These calculated values have been blurred a little, so none is exact

When the 1NN complex of Ga occupying one Si site with a single H interstitial in alpha-quartz SiO2 is calculated with approximate HSE06, the binding energy associated with Ga_Si(-1) + H_i(-1) → Ga_Si–H_i(-2) is -0.65 eV.
We ran approximate HSE06 on a complex of a Si_Zr substitution and a Sr_Zr substitution in monoclinic ZrO2 (P21/c) (remark: the host may rearrange around Si_Zr–Sr_Zr(0); the host may rearrange around Sr_Zr(+2)) and found that its binding energy at E_F = the host's own trapped hole's level is 0.33 eV.
We ran approximate HSE06 on the nearest-neighbour configuration of one H atom in an interstitial position and a single N atom replacing O in theta-Al2O3 (C2/m) and found that its pair binding energy at total charge 0 is 2.06 eV.
We ran approximate HSE06 on a vacancy left by a missing C atom adjacent to N at a site normally held by C in 3C-SiC and found that its Fermi-level-dependent binding energy at the conduction band's bottom is 0.49 eV.
We ran approximate HSE06 on a nearest-neighbor pair of a vacancy on the O site and substitutional Sc on the Mg sublattice in MgO (Fm-3m) and found that its complex binding energy for total charge +1 is -0.08 eV.
When the Cl_Se-H_i complex in bulk 2H-WSe2 is calculated with approximate HSE06, the Fermi-level-dependent binding energy at the valence band's top is -0.85 eV.
We ran approximate HSE06 on Re on W's site next to interstitial H in 2H-WS2 (P63/mmc) (remark: the donor level of Re_W is probably too deep) and found that its binding energy (positive if they attract) (Re_W(0) + H_i(0) → Re_W–H_i(0)) is 1.39 eV.
When C on Ga's site next to Zn on Ga's site in hexagonal GaN is calculated with approximate HSE06, the energy gain upon C_Ga(+1) + Zn_Ga(-1) → C_Ga–Zn_Ga(0) is 0.61 eV.
When Ba on Hf's site next to Sn on Hf's site in baddeleyite-type HfO2 is calculated with approximate HSE06 (remark: the host may rearrange around Ba_Hf–Sn_Hf(0); the host may rearrange around Ba_Hf(0)), the charge-neutral pair binding energy is 0.67 eV.
When the first-neighbour pair formed by H at an interstitial site and a single H interstitial in h-BN is calculated with approximate HSE06 (remark: H_i–H_i(+2) is lower with its parts further apart), the energy released by the reaction H_i(+1) + H_i(+1) → H_i–H_i(+2) is -1.08 eV.
We ran approximate HSE06 on a nearest-neighbor pair of silicon substituting for germanium and indium at a germanium site in α-Ge and found that its binding energy (positive if they attract) (Fermi level at the valence band's top) is -0.34 eV.
When silicon in place of one hafnium atom beside carbon in place of one oxygen atom in Hf0.5Zr0.5O2 in hafnia's polar orthorhombic form, with Hf and Zr in alternate (001) planes is calculated with approximate HSE06 (remark: the host may rearrange around C_O(+4)), the binding energy (attraction positive) for C_O(+4) + Si_Hf(0) → C_O–Si_Hf(+4) is 3.08 eV.
When F on O's site next to a vacancy of Ti in rutile TiO2 is calculated with approximate HSE06 (remark: sensitive to the host's soft mode; F_O–v_Ti can rearrange into a lower defect), the binding energy of the pair in charge state -3 is 0.21 eV.
We ran approximate HSE06 on a nearest-neighbor pair of carbon at a silicon site and an aluminum atom occupying a silicon site in β-Si3N4 and found that its charge-neutral pair binding energy is 0.99 eV.
When a nearest-neighbor pair of a Zn_Sn substitution and Ga in place of one Sn atom in cassiterite (SnO2) is calculated with approximate HSE06 (remark: the host may rearrange around Ga_Sn–Zn_Sn(-1)), the binding energy associated with Ga_Sn(-1) + Zn_Sn(0) → Ga_Sn–Zn_Sn(-1) is 1.03 eV.
We ran approximate HSE06 on the Mg_Sc-Si_Sc complex in cubic Sc2O3 (Ia-3) (remark: the host may rearrange around Mg_Sc(+1)) and found that its binding energy evaluated at the host's own trapped hole's level is 0.72 eV.
We ran approximate HSE06 on zinc replacing a gallium atom beside oxygen in place of one phosphorus atom in cubic GaP and found that its binding energy, neutral complex from neutral partners is 1.67 eV.
When a complex of substitutional Li on the Be sublattice and the Be vacancy in wurtzite BeO is calculated with approximate HSE06 (remark: Li_Be–v_Be can rearrange into a lower defect), the charge-conserving binding energy for Li_Be(-1) + v_Be(+1) → Li_Be–v_Be(0) is 0.92 eV.
We ran approximate HSE06 on Ge substituting for Ga paired with Zr at a Ga site in β-Ga2O3 (C2/m) and found that its binding energy of the neutral pair is -0.08 eV.
We ran approximate HSE06 on the Si monovacancy adjacent to As occupying one Si site in zinc-blende SiGe (an ordered alloy) (remark: As_Si–v_Si(-1) can rearrange into a lower defect) and found that its binding energy with the Fermi level at mid-gap is 0.69 eV.
When a Mg_In substitution next to a vacant In site in bixbyite In2O3 is calculated with approximate HSE06 (remark: the host may rearrange around Mg_In–v_In(+1); the host may rearrange around v_In(+1)), the association energy for Mg_In(0) + v_In(+1) → Mg_In–v_In(+1) is 0.97 eV.
We ran approximate HSE06 on a complex of interstitial C and an extra, interstitial O atom in diamond cubic Si and found that its binding energy for all-neutral constituents is 1.75 eV.
We ran approximate HSE06 on the first-neighbour pair formed by a single Sc atom replacing Al and a single Li atom replacing Al in wurtzite AlN (P63mc) and found that its pair binding energy at total charge -2 is 0.08 eV.
We ran approximate HSE06 on a hydrogen interstitial next to an extra, interstitial hydrogen atom in alpha-SnO (P4/nmm) and found that its energy lowering upon pairing, H_i(+1) + H_i(+1) → H_i–H_i(+2) is 0.48 eV.
When substitutional P on the Si sublattice beside N on the O site in zircon-type HfSiO4 is calculated with approximate HSE06, the binding energy, neutral complex from neutral partners is 4.77 eV.
When a nearest-neighbor pair of Zn at a Ga site and substitutional Be on the Ga sublattice in zinc-blende GaAs is calculated with approximate HSE06, the energy lowering upon pairing, Be_Ga(-1) + Zn_Ga(-1) → Be_Ga–Zn_Ga(-2) is -0.08 eV.
We ran approximate HSE06 on N at an O site paired with a vacant Al site in rhombohedral LaAlO3 (remark: N_O–v_Al(+5) may not be converged; the host may rearrange around v_Al(+2); a lower state of v_Al(+2) may be missing) and found that its charge-conserving binding energy for N_O(+3) + v_Al(+2) → N_O–v_Al(+5) is 6.81 eV.
We ran approximate HSE06 on the V_S defect adjacent to O at a site normally held by S in 2H-MoS2 (P63/mmc) and found that its binding energy associated with O_S(0) + v_S(-1) → O_S–v_S(-1) is 0.46 eV.
We ran approximate HSE06 on a nearest-neighbor pair of interstitial H and Cd substituting for In in zinc-blende InP and found that its pair binding energy (Cd_In(-1) + H_i(+1) → Cd_In–H_i(0)) is 0.82 eV.
We ran approximate HSE06 on the Hf_Y-N_O complex in cubic Y2O3 (Ia-3) and found that its fixed-charge binding energy for Hf_Y(0) + N_O(-1) → Hf_Y–N_O(-1) is 0.29 eV.
We ran approximate HSE06 on N on the O site paired with Zr on the La site in hexagonal La2O3 (remark: the host may rearrange around N_O(+2)) and found that its binding energy (positive if they attract) (N_O(+2) + Zr_La(+1) → N_O–Zr_La(+3)) is 0.58 eV.
We ran approximate HSE06 on the 1NN complex of N substituting for C with one Si atom in place of a host C atom in cubic diamond (C) and found that its binding energy (positive if they attract) (N_C(0) + Si_C(0) → N_C–Si_C(0)) is 1.03 eV.